Output of a DFT surrogate for real and hypothetical materials.

## amorphous ZrO$_2$ with a Cu$_3$Al metal gate, interfacial oxygen 4.5 nm⁻²
ML-r²SCAN results
remark: a learned potential made the glass
work of separation with slabs frozen at the interface geometry: 3.68 J/m2

## Lu3U3Co14B4 [Cmme]
ML-r2SCAN, quasi-harmonic to first order results
α$_V$/3 at 300 K (r2SCAN): 10.5 10⁻⁶/K

## AsHg$_8$Mg$_8$P$_{31}$Sn$_{16}$ [P1]
ML-r2SCANh results
estimated VBM–CBM gap: 1.45 eV

## BaZnTiF7 [P21/c], (11-2) surface, from the bulk band edges
ML-r2SCAN+U results
ionization potential (IP): 5.33 eV

## Ca2AgNi2V2O8(SbO4) [Ibca]
ML-r2SCAN+U results
estimated VBM–CBM gap: 2.31 eV

## B2 ErMg(110)/hexagonal Ba$_4$Ta$_2$O$_9$(0001)
ML-r2SCAN+rVV10 with HSE06 band edges results
remark: this method failed a lab check; 4f levels left out
barrier height Φ$_{Bn}$: 1.30 eV

## Sr3Ge15Pd5Rh2 [P4mm]
ML-r²SCAN results
estimated VBM–CBM gap: 0.00 eV

## melt-quenched amorphous Mg–Si–Sc–O (23.9 at.% Mg, 14.3 at.% Si, 3.8 at.% Sc and 58.1 at.% O)
ML-r²SCAN results
remark: a learned potential made the glass
estimated energy gap including band tails: 4.21 eV

## LaMgN$_3$Ti [Cc]
ML-HSE results
formation energy: -1.36 eV per atom

## AgAuFe$_2$O$_4$ [P$\bar{6}$m2]
ML-r²SCAN results
high-frequency dielectric constant ε$_∞$ (r2SCAN): 9.2

## Al$_{10}$InN$_{14}$Sc$_3$ [Pna2$_1$], (100) face
ML-r²SCAN results
γ$_{surf}$: 1.95 J/m2

## Ca2ScBiS5 [Cmc21]
ML-r²SCAN results
electron band mass: 0.77 m₀

## amorphous SiO$_2$/HfO$_2$ with a mixed-oxide dipole layer (75% Pa, 25% Gd)
ML-r²SCAN results
remark: a learned potential made the glass; this method failed a lab check; the HfO2 is largely crystalline
V$_t$ shift: -0.191 V

## AlAsMgSe [R3m], Al vacancy
ML-r2SCAN+rVV10 with HSE06 band edges results
remark: further charges may be stable
transition level ε(+/0) measured from the VBM: 0.88 eV

## MoP contact to ZnS(110)
ML-r²SCAN results
γ$_{int}$: 1.51 J/m2

## GaP$_{0.125}$As$_{0.875}$/Cd$_{0.6875}$Mg$_{0.3125}$S$_{0.625}$Se$_{0.375}$ interface, strained to Zn$_{0.3125}$Cd$_{0.6875}$Se (001)
ML-HSE06 + spin-orbit coupling results
remark: this method failed a lab check
VBM of GaAs$_{0.875}$P$_{0.125}$ relative to Cd$_{0.6875}$Mg$_{0.3125}$S$_{0.625}$Se$_{0.375}$: 1.47 eV

## Rb3Tl9Si4S14 [C2/c]
ML-r²SCAN results
hole mass: 2.11 m₀

## Lu$_{12}$Ni$_3$Pd [Fm$\bar{3}$]
ML-r²SCAN results
bulk modulus B: 63 GPa

## SnP$_3$ contact to c-BN(110)
ML-r2SCAN with HSE06 band edges results
remark: this method failed a lab check
barrier height Φ$_{Bn}$: 2.66 eV

## As$_4$BeMgSi$_2$ [I$\bar{4}$]
ML-r²SCAN results
static dielectric constant: 11.1

## Yb contact to ZnO(10$\bar{1}$0)
ML-r2SCAN with HSE06 band edges results
remark: this method failed a lab check
barrier height Φ$_{Bn}$: -0.19 eV

## Al$_4$La$_3$Pt [Pmmn]
ML-r²SCAN results
estimated VBM–CBM gap: 0.00 eV

## Bi$_2$CaFe$_2$Mn$_2$O$_{12}$Si [Pc]
ML-r2SCAN+U results
bulk modulus B: 147 GPa

## NdMnAsO6 [C2221]
ML-r2SCAN+U results
electron band mass: 6.0 m₀